Predictions of a model fitted to DFT:

ML-HSE06 with spin–orbit coupling run on In0.875Ga0.125As–Al0.5625Ga0.4375As0.6875Sb0.3125 heterointerface, strained to InP (001) finished: estimated band gap of Al0.5625Ga0.4375As0.6875Sb0.3125 = 1.44 eV
ML-r2SCAN run on Y2MgCu9 [P4/mmm, #123] finished: 400–700 nm absorption cross section per volume of a sphere in water in the small-particle limit = 21.6 μm²/μm³
ML-r2SCAN run on Ti3Nb2CN4 [C2/m, #12] finished: interband part of Im ε(ω) at a photon energy of 1.5 eV = 11.7
ML-r2SCAN run on (10-14) lanthanum yttrium oxide surface [R-3c, #167] finished: estimated forbidden gap width at the crystal surface = 3.76 eV